Estimated by a model fitted to DFT

- 4H-CSi, Li(i)–O(C) center: surrogate hybrid DFT (HSE06) pair binding energy (positive = bound) for neutral defects 1.43 eV
- alpha-quartz SiO2 [P3221], Hf on Si's site next to Re on Si's site: surrogate hybrid DFT (HSE06) pair binding energy (positive = bound) for (Hf(Si)-Re(Si)) (q = 0) formed from Hf(Si) (q = 0) + Re(Si) (q = 0) 0.34 eV
- hexagonal GaN, Ga(i)–Be(i) center: ML-hybrid DFT (HSE06) pair binding energy (positive = bound) for neutral defects 0.7 eV
- BN [F-43m], Al on B's site next to Sn on B's site: estimated hybrid DFT (HSE06) pair binding energy (positive = bound) for (Al(B)-Sn(B)) (q = +1) formed from Al(B) (q = 0) + Sn(B) (q = +1) -0.29 eV
- monoclinic HfO2 [P21/c], Na on Hf's site next to Re on Hf's site: ML-estimated hybrid DFT (HSE06) pair binding energy (positive = bound) for (Na(Hf)-Re(Hf)) (q = +2) formed from Na(Hf) (q = -1) + Re(Hf) (q = +3) 0.9 eV
- Ge-I, Zn(Ge)–Cl(Ge) center: ML-estimated hybrid DFT (HSE06) pair binding energy (positive = bound) for neutral defects 2.79 eV
- alpha-Al2O3, Li(Al)–C(O) center: estimated hybrid DFT (HSE06) pair binding energy (positive = bound) for (C(O)-Li(Al)) (q = 0) formed from C(O) (q = +2) + Li(Al) (q = -2) 2.66 eV
- zinc blende AsGa, Nb(Ga)–Ag(Ga) center: ML-predicted hybrid DFT (HSE06) pair binding energy (positive = bound) for EF = Ev + Eg/2 0.82 eV